Neural-network predictions for known or invented materials

ML-r²SCAN gives TiSb5 (space group Cmmm) an elastic anisotropy (universal index) of 2.31.
ML-r²SCAN predicts that intermetallic CoNi3Cu (space group R3m, rhombohedral) has an elastic anisotropy (universal index) of 1.15.
ML-r²SCAN gives Sc5AlZn5In8Ga (space group P4/mmm, tetragonal) an elastic anisotropy (universal index) of 0.122.
ML-r2SCAN+U predicts that Ba3ZrMo2O9 (space group C2) has an elastic anisotropy (universal index) of 0.075.